Mg<sub>4</sub>SiTe<sub>6</sub> (space group #146), Ho interstitial (Ho<sub>i</sub>) by ML-r²SCAN+rVV10 with HSE06 band edges (remark: further charges may be stable; 4f levels left out) → transition level above valence band (+1/0) 1.56 eV
Ba3SrRh2O9 (space group R3) by ML-r2SCAN meta-GGA → energy of formation -2.08 eV per atom
SrPdZn (space group P21212) by ML-r2SCAN meta-GGA → estimated band gap 0.00 eV
In<sub>0.5</sub>Ga<sub>0.5</sub>As<sub>0.0625</sub>Sb<sub>0.9375</sub>/In<sub>0.3125</sub>Al<sub>0.5625</sub>Ga<sub>0.125</sub>Sb on In<sub>0.6875</sub>Al<sub>0.3125</sub>P(001) by ML-HSE06+SOC (remark: this method failed a lab check) → electron barrier from the first layer into the second 0.19 eV
YCu<sub>3</sub>Ge<sub>2</sub> (space group #139) by ML-r2SCAN meta-GGA → shear modulus 55 GPa
(010) C<sub>2</sub>H<sub>7</sub>NS surface (space group #9) by an ML model of the study of adsorption in HSE06+D4 (starting from r²SCAN+rVV10's structures) → adsorption energy of S by HSE06+D4 0.52 eV
UFe2Be3 (space group P6/mmm) by ML-r2SCAN meta-GGA → bulk modulus 116 GPa
Zn5Te4Se (space group P3m1) by ML-r2SCAN meta-GGA → hole mass 0.60 m_e
Mg3O(SO4)2 (space group P21/m), interstitial Mg, in the growth that favours it most by ML-r²SCAN with HSE06 band edges (remark: further charges may be stable) → formation energy with Fermi level in mid gap 3.40 eV
Sb2SiS5 (space group C2/m) by ML-HSE06+D3 → energy of formation -0.42 eV per atom
ErAu<sub>2</sub>/CdZnTe<sub>2</sub> (001) contact by ML-r²SCAN with HSE06 band edges (remark: this method failed a lab check; 4f levels left out) → electron barrier 0.36 eV
Ba<sub>6</sub>H<sub>10</sub>BrCl (space group #63) by ML-r2SCAN meta-GGA → mean electron mass 0.89 electron masses
Ca4PdPt3 (space group P4/mmm), (100) surface by ML-r2SCAN meta-GGA → adsorption energy of OOH by r2SCAN 1.78 eV
film of Ca<sub>3</sub>Ta on amorphous HfO<sub>2</sub> by ML-r2SCAN meta-GGA (remark: a learned potential made the glass; this method failed a lab check) → effective work function 3.24 eV
Y<sub>6</sub>Si<sub>6</sub>Ge<sub>5</sub> (space group #141) by ML-GGA-PBEsol → resistivity at 300 K 65 μΩ cm
Li<sub>2</sub>Ba<sub>5</sub>W<sub>2</sub>TeO<sub>15</sub> (space group #186) by ML-r²SCAN+U → hole mass 6.1 m_e
KGd<sub>2</sub>MnO<sub>4</sub> (space group #164) by ML-r2SCAN meta-GGA → shear modulus 45.3 GPa
ZnCO<sub>3</sub> (10-14) deposited on CuGaTe<sub>2</sub> (110) by ML-r²SCAN+rVV10 (remark: this method failed a lab check) → work of separation 0.41 J/m²
PtGe (001) deposited on LaS (100) by ML-r²SCAN+rVV10 (remark: this method failed a lab check) → work of separation 1.73 J/m²
NiPtO<sub>3</sub> (space group #148), temperature: 300 by ML-r2SCAN meta-GGA → mean lattice thermal conductivity with one isotope of each element at 300 K by the Boltzmann equation in r2SCAN 26.5 W/(m K)
(Ge,Sc)O<sub>x</sub>-inserted amorphous SiO<sub>2</sub>/HfO<sub>2</sub> (inserted cations: 75% Ge, 25% Sc) by ML-r2SCAN meta-GGA (remark: a learned potential made the glass; this method failed a lab check; the HfO2 is largely crystalline) → threshold shift -0.074 V
Sc<sub>2</sub>TiPt<sub>3</sub> (space group #71) by ML-r2SCAN meta-GGA → estimated band gap 0.00 eV
MoSi<sub>2</sub>N<sub>4</sub> monolayer/Td-WTe<sub>2</sub> by ML-r²SCAN+rVV10 → unrelaxed work of separation 0.26 J/m²
Mg<sub>2</sub>TiVWN<sub>5</sub> (space group #186) by ML-r2SCAN meta-GGA → estimated band gap 0.00 eV